These calculated values have been blurred a little, so none is exact

compound	space group	case	theory	remark	result
monoclinic HfO2	P21/c	Ca on Hf's site next to Ca on Hf's site	approximate HSE06	the host may rearrange around Ca_Hf–Ca_Hf(0); the host may rearrange around Ca_Hf(0)	association energy for (Ca_Hf–Ca_Hf) (q = 0) formed from Ca_Hf (q = 0) + Ca_Hf (q = 0) (positive if bound) 0.19 eV
α-quartz silicon(IV) oxide	-	(As_Si + C_O) complex	approximate HSE06	As_Si–C_O(+1) can rearrange into a lower defect; As_Si–C_O can rearrange into a lower defect	association energy for (As_Si–C_O) (q = +1) formed from As_Si (q = +1) + C_O (q = 0) (positive if bound) 1.74 eV
wurtzite GaN	P63mc	As on N's site next to Zn on Ga's site	approximate HSE06	As_N–Zn_Ga can rearrange into a lower defect	association energy for (As_N–Zn_Ga) (q = -1) formed from As_N (q = 0) + Zn_Ga (q = -1) (positive if bound) 0.24 eV
theta-aluminium oxide	-	(F_O + V_O) complex	approximate HSE06	-	association energy for neutral pair from neutral constituents (positive if bound) 0.44 eV
diamond cubic Si	Fd-3m	Sn on Si's site next to interstitial Ni	approximate HSE06	Sn_Si–Ni_i(0) is lower with its parts further apart	association energy for (Sn_Si–Ni_i) (q = 0) formed from Sn_Si (q = 0) + Ni_i (q = 0) (positive if bound) -0.39 eV